Estimated by a model fitted to DFT

[ML-estimated DFT-HSE06] monoclinic HfO2 [P2_1/c], complex formed by Zr substituting for Hf and Be substituting for Hf: binding energy (positive if they attract) (between neutral defects) = 0.14 eV
[ML-DFT-HSE06] anatase TiO2 [I41/amd], Si on O's site next to interstitial F: binding energy (positive if they attract) (Si_O(+4) + F_i(-1) → Si_O–F_i(+3)) = 1.25 eV
[ML-predicted DFT-HSE06] 4H-SiC [P63mc], Sn on Si's site next to W on Si's site: binding energy (positive if they attract) (Sn_Si(0) + W_Si(+1) → Sn_Si–W_Si(+1)) = 0.04 eV
[ML-DFT-HSE06] bixbyite In2O3 [Ia-3], Ba on In's site next to Zr on In's site: binding energy (positive if they attract) (Ba_In(+1) + Zr_In(+1) → Ba_In–Zr_In(+2)) = 0 eV
[ML-predicted DFT-HSE06] zinc-blende SiGe [F-43m], B on Ge's site next to interstitial vanadium (V, which isn't a vacancy), an ordered alloy: binding energy (positive if they attract) (Fermi level at the valence band's top) = 0.82 eV
[ML-estimated DFT-HSE06] InGaZnO4 [P2/m], Sn on In's site next to Y on In's site, an ordered alloy: binding energy (positive if they attract) (between neutral defects) = 0.04 eV
[estimated DFT-HSE06] wurtzite ZnO [P6_3mc], complex formed by Sn substituting for Zn and Ge substituting for Zn: binding energy (positive if they attract) (Ge_Zn(0) + Sn_Zn(+1) → Ge_Zn–Sn_Zn(+1)) = 0.26 eV
[ML-predicted DFT-HSE06] α-quartz SiO2 [P3221], Be on Si's site next to Lu on Si's site: binding energy (positive if they attract) (Be_Si(-1) + Lu_Si(-1) → Be_Si–Lu_Si(-2)) = 0.3 eV
[surrogate DFT-HSE06] cubic Y2O3 [Ia-3], C on O's site next to Nb on Y's site: binding energy (positive if they attract) (C_O(-2) + Nb_Y(0) → C_O–Nb_Y(-2)) = 0.79 eV
[surrogate DFT-HSE06] wurtzite AlN [P63mc], As on N's site next to Be on Al's site: binding energy (positive if they attract) (between neutral defects) = 1.89 eV
[ML-predicted DFT-HSE06] beta-Ga2O3 [C2/m], F on O's site next to Te on O's site: binding energy (positive if they attract) (between neutral defects) = 0.3 eV
[surrogate DFT-HSE06] cubic InP [F-43m], complex formed by O substituting for P and C substituting for In: binding energy (positive if they attract) (C_In(+1) + O_P(0) + e⁻ → C_In–O_P(0)) = 1.63 eV
[ML-predicted DFT-HSE06] HfZrO4 [Pc], Sc on Hf's site next to a vacancy of Hf, an ordered alloy: binding energy (positive if they attract) (Sc_Hf(-1) + v_Hf(-1) → Sc_Hf–v_Hf(-2)) = 0.04 eV
[estimated DFT-HSE06] alpha-quartz GeO2, complex formed by interstitial N and Na substituting for Ge: binding energy (positive if they attract) (Na_Ge(0) + N_i(+1) → Na_Ge–N_i(+1)) = 3.34 eV
[surrogate DFT-HSE06] cubic GaAs, complex formed by interstitial Cr and Sc substituting for Ga: binding energy (positive if they attract) (Sc_Ga(0) + Cr_i(+1) → Sc_Ga–Cr_i(+1)) = 0.23 eV
[ML-predicted DFT-HSE06] m-ZrO2, complex formed by Nb substituting for Zr and As substituting for Zr: binding energy (positive if they attract) (Fermi level at the conduction band's bottom) = -0.25 eV
[ML-estimated DFT-HSE06] h-BN [P6_3/mmc], complex formed by interstitial Ni and interstitial Cu: binding energy (positive if they attract) (Fermi level at mid-gap) = 0.62 eV
[ML-predicted DFT-HSE06] ZnTe [F-43m], complex formed by interstitial Be and Y substituting for Zn: binding energy (positive if they attract) (Y_Zn(+1) + Be_i(+2) → Y_Zn–Be_i(+3)) = -0.5 eV
[ML-DFT-HSE06] wurtzite GaN [P63mc], Be on Ga's site next to interstitial vanadium (V, which isn't a vacancy): binding energy (positive if they attract) (Be_Ga(-1) + vanadium_i(+1) → Be_Ga–vanadium_i(0)) = 1.48 eV
[surrogate DFT-HSE06] bromellite (BeO), complex formed by an O vacancy and Ga substituting for Be: binding energy (positive if they attract) (Ga_Be(+1) + v_O(+2) → Ga_Be–v_O(+3)) = -1.46 eV
[ML-predicted DFT-HSE06] C [Fd-3m], N on C's site next to interstitial Cu: binding energy (positive if they attract) (N_C(0) + Cu_i(+1) → N_C–Cu_i(+1)) = 1.45 eV
[estimated DFT-HSE06] rocksalt MgO, complex formed by interstitial vanadium and B substituting for Mg: binding energy (positive if they attract) (Fermi level at the conduction band's bottom) = 3.6 eV
[ML-estimated DFT-HSE06] Cu2O [Pn-3m], interstitial Li next to interstitial Mn: binding energy (positive if they attract) (Li_i(0) + Mn_i(0) → Li_i–Mn_i(0)) = 0.68 eV
[surrogate DFT-HSE06] diamond cubic Si, complex formed by a S substitutional and a Lu substitutional: binding energy (positive if they attract) (Lu_Si(-1) + S_Si(+1) → Lu_Si–S_Si(0)) = 1.64 eV
[ML-estimated DFT-HSE06] zincblende GaSb, complex formed by P substituting for Sb and Hf substituting for Ga: binding energy (positive if they attract) (Hf_Ga(+1) + P_Sb(0) + e⁻ → Hf_Ga–P_Sb(0)) = 0.16 eV
[ML-estimated DFT-HSE06] α-Al2O3 [R-3c], complex formed by a native Al interstitial and S substituting for O: binding energy (positive if they attract) (S_O(0) + Al_i(+3) → S_O–Al_i(+3)) = 0.56 eV